| compound | space group | case | theory | surface energy [J/m²] |
|---|---|---|---|---|
| Zn3Al(10-10) surface | R-3m | - | ML-r²SCAN | 0.75 |
| Na2PbSe3 | P21/c | (010) surface | ML-r²SCAN | 0.23 |
| Ba2Rh(1 1 2) surface | C2/m | - | ML-r²SCAN | 0.33 |
| V2TaMo | Fm-3m | (210) surface | ML-r²SCAN | 2.91 |